A fitted model's guesses for known or invented materials (not simulated directly):

Task: estimate the ML-r2SCAN+rVV10 result for the IrO2 (110)/1L α-In2Se3 (octahedral In down) contact.
Answer: energy per unit area to separate the interface into unrelaxed slabs 0.96 J/m²

Task: estimate the ML-r2SCAN+rVV10 result for the Al (100)/1L MoSSe (S side down) contact.
Answer: energy per unit area to separate the interface into unrelaxed slabs 0.49 J/m²

Task: estimate the ML-r2SCAN+rVV10 result for the PtTe2/1L SnSe2 contact.
Answer: energy per unit area to separate the interface into unrelaxed slabs 0.31 J/m²

Q: What does ML-r2SCAN+rVV10 give for monolayer MoSSe (S side down) on NbSe2?
A: The energy per unit area to separate the interface into unrelaxed slabs is 0.31 J/m².

Q: What does ML-r2SCAN+rVV10 give for the PtTe/1L PtTe2 contact?
A: The energy per unit area to separate the interface into unrelaxed slabs is 0.45 J/m².

Task: estimate the ML-r2SCAN+rVV10 result for monolayer GaTe on Tl(0001).
Answer: energy per unit area to separate the interface into unrelaxed slabs 0.37 J/m²

Task: estimate the ML-r2SCAN+rVV10 result for monolayer MoSi2N4 on Re(0001).
Answer: energy per unit area to separate the interface into unrelaxed slabs 0.48 J/m²

Q: What does ML-r2SCAN+rVV10 give for the TiSe2/1L Bi2Te3 contact?
A: The energy per unit area to separate the interface into unrelaxed slabs is 0.25 J/m².

Task: estimate the ML-r2SCAN+rVV10 result for the Ru (10-11)/1L α-In2Se3 (octahedral In down) contact.
Answer: energy per unit area to separate the interface into unrelaxed slabs 3.69 J/m²

Task: estimate the ML-r2SCAN+rVV10 result for the PdBi2/1L GaS contact.
Answer: energy per unit area to separate the interface into unrelaxed slabs 0.25 J/m²

Task: estimate the ML-r2SCAN+rVV10 result for the Ag (100)/1L WS2 contact.
Answer: energy per unit area to separate the interface into unrelaxed slabs 0.68 J/m²

Q: What does ML-r2SCAN+rVV10 give for the TiC (100)/1L GeSe contact?
A: The energy per unit area to separate the interface into unrelaxed slabs is 0.90 J/m².

Q: What does ML-r2SCAN+rVV10 give for monolayer MoSi2N4 on Re(10-10)?
A: The energy per unit area to separate the interface into unrelaxed slabs is 0.53 J/m².

Task: estimate the ML-r2SCAN+rVV10 result for the MoSi2 (110)/1L MoTe2 contact.
Answer: energy per unit area to separate the interface into unrelaxed slabs 0.92 J/m²

Task: estimate the ML-r2SCAN+rVV10 result for monolayer α-In2Se3 (octahedral In down) on RhTe2.
Answer: energy per unit area to separate the interface into unrelaxed slabs 0.33 J/m²

Q: What does ML-r2SCAN+rVV10 give for the VS2/1L MoSi2N4 contact?
A: The energy per unit area to separate the interface into unrelaxed slabs is 0.32 J/m².

Task: estimate the ML-r2SCAN+rVV10 result for monolayer GaSe on Rh(100).
Answer: energy per unit area to separate the interface into unrelaxed slabs 1.29 J/m²

Q: What does ML-r2SCAN+rVV10 give for monolayer PtSe2 on 1T-TaSe2?
A: The energy per unit area to separate the interface into unrelaxed slabs is 0.29 J/m².

Task: estimate the ML-r2SCAN+rVV10 result for monolayer GaSe on TiSe2.
Answer: energy per unit area to separate the interface into unrelaxed slabs 0.25 J/m²

Q: What does ML-r2SCAN+rVV10 give for monolayer PtS2 on TaN(100)?
A: The energy per unit area to separate the interface into unrelaxed slabs is 2.85 J/m².

Q: What does ML-r2SCAN+rVV10 give for monolayer Sb2Te3 on Sn(100)?
A: The energy per unit area to separate the interface into unrelaxed slabs is 0.44 J/m².

Task: estimate the ML-r2SCAN+rVV10 result for monolayer GaTe on Zr(10-10).
Answer: energy per unit area to separate the interface into unrelaxed slabs 4.28 J/m²

Q: What does ML-r2SCAN+rVV10 give for the Pt3Sn (111)/1L WSi2N4 contact?
A: The energy per unit area to separate the interface into unrelaxed slabs is 0.48 J/m².

Q: What does ML-r2SCAN+rVV10 give for the Ir (110)/1L SnSe2 contact?
A: The energy per unit area to separate the interface into unrelaxed slabs is 4.90 J/m².

Q: What does ML-r2SCAN+rVV10 give for monolayer HfSe2 on Mg(10-10)?
A: The energy per unit area to separate the interface into unrelaxed slabs is 0.64 J/m².

Task: estimate the ML-r2SCAN+rVV10 result for the VTe2/1L HfSe2 contact.
Answer: energy per unit area to separate the interface into unrelaxed slabs 0.27 J/m²

Task: estimate the ML-r2SCAN+rVV10 result for the TiN (110)/1L MoS2 contact.
Answer: energy per unit area to separate the interface into unrelaxed slabs 1.31 J/m²

Task: estimate the ML-r2SCAN+rVV10 result for the NbN (100)/1L Bi2Se3 contact.
Answer: energy per unit area to separate the interface into unrelaxed slabs 1.55 J/m²

Q: What does ML-r2SCAN+rVV10 give for the Al (111)/1L MoSSe (Se side down) contact?
A: The energy per unit area to separate the interface into unrelaxed slabs is 0.41 J/m².

Task: estimate the ML-r2SCAN+rVV10 result for the TaC (100)/1L WSSe (Se side down) contact.
Answer: energy per unit area to separate the interface into unrelaxed slabs 0.54 J/m²

Q: What does ML-r2SCAN+rVV10 give for the Ag (111)/1L MoSi2N4 contact?
A: The energy per unit area to separate the interface into unrelaxed slabs is 0.45 J/m².

Task: estimate the ML-r2SCAN+rVV10 result for the VS2/1L BiOBr contact.
Answer: energy per unit area to separate the interface into unrelaxed slabs 0.25 J/m²